ML-HSE predicts that Pr4Si2O7Se3 (I41/amd, tetragonal) (remark: 4f levels left out) has a predicted band gap of 3.31 eV.
ML-DD-RSH-CAM with spin-orbit coupling gives C10H9BrClNO2 (P21, monoclinic) a predicted band gap of 6.04 eV.
ML-r²SCAN predicts that B2O3 (Pccn, orthorhombic) has an elastic shear modulus of 148 GPa.
ML-r²SCAN gives the (100) surface plane of Mn7Te16Pd4W (Fd-3m, cubic) a γ_surf of 0.33 J/m2.
ML-r²SCAN+rVV10 with HSE06 band edges predicts that a t-ZrO2(001)/LiI(100) stack, lattice match 2 has a band offset VBM(ZrO2) − VBM(LiI) of -2.60 eV.
ML-HSE predicts that SrGd2ZrO6 (P1, triclinic) has an E_form of -3.43 eV per atom.
ML-r²SCAN with hybrid band edges predicts that GaN covered by a-Zn0.6Hf0.4O1.4 (remark: a learned potential made the glass; this method failed a lab check) has a conduction band discontinuity (Zn0.6Hf0.4O1.4 relative to GaN) of 0.65 eV.
ML-r²SCAN gives SrAl2SiAs4 (Cmcm, orthorhombic) a κ_L (avg., isotopically pure, 300 K, r2SCAN-BTE) of 3.13 W/mK.
ML-r²SCAN predicts that a dilute Ti solute in Rh (Fm-3m) has a heat of solution ΔH_sol from the pure element of -2.68 eV.
ML-r²SCAN gives TiRuIrMg (F-43m) an intraband plasma frequency of 5.74 eV.
ML-r²SCAN+rVV10 predicts that non-crystalline Si0.67Hf0.2Ba0.13O1.87 (remark: a learned potential made the glass) has a modulus of elasticity in tension of 67 GPa.
ML-r²SCAN+rVV10 gives Cs2ZnTe2 (P-4m2, tetragonal) an E_form of -1.00 eV per atom.
ML-r²SCAN with HSE06 band edges predicts that a Cl atom occupying an O lattice site in SrLa2Al2O7 (I4/mmm, tetragonal) (Δμ at the growth limit of lowest defect ΔH_f) (remark: further charges may be stable) has an energy of defect formation with the Fermi level at the gap centre of 1.11 eV.
ML-r²SCAN+rVV10 with HSE06 band edges gives an Au(111) coating on Na2O(110) an E_c − E_F at the interface of 1.64 eV.
an ML model of the study of adsorption in HSE06+D4 (starting from r²SCAN+rVV10's structures) predicts that the (0001) surface of PdTi3S6 (P-31c) has a CO adsorption energy (HSE06+D4) of -1.09 eV.
ML-r²SCAN+rVV10 predicts that the antimonene monolayer/Zn(10-10) interface has a work per unit area to rigidly separate the interface of 0.43 J/m2.
ML-r²SCAN+rVV10 gives the tetragonal BaTiO3(210)/CaF2(110) interface (remark: this method failed a lab check) a work of separation of 1.31 J/m2.
ML-DD-RSH-CAM with spin-orbit coupling gives KLi2TaS4 (Pc, monoclinic) a predicted band gap of 4.69 eV.
ML-HSE predicts that antisite Na on the Te sublattice in NaCuSnTeSe (Pnma, orthorhombic) (remark: further charges may be stable) has a trap level E_t − E_v (0/-1) of 0.57 eV.
ML-r²SCAN with HSE06 band edges predicts that the H interstitial in Ag2VO2(AsO4) (P-1, triclinic) (Δμ at the growth limit of lowest defect ΔH_f) (remark: further charges may be stable) has an energy of defect formation with the Fermi level at the gap centre of 0.45 eV.
ML-HSE predicts that the (10-1) surface of TaN2 (C2/c) (from the bulk band edges) has an E_vac − E_VBM of 5.93 eV.
ML-r²SCAN+rVV10 gives Ca5PbSe6 (C2/m, monoclinic) an E_form of -2.05 eV per atom.
ML-r²SCAN+rVV10 with HSE06 band edges predicts that a SrTa2O6(100)/PbSe(110) stack has a band offset VBM(SrTa2O6) − VBM(PbSe) of -3.83 eV.
ML-DD-r²SCANH with spin-orbit coupling gives Er2AsO4(TeO3)2 (C2/c, monoclinic) (remark: 4f levels left out) a predicted band gap of 5.08 eV.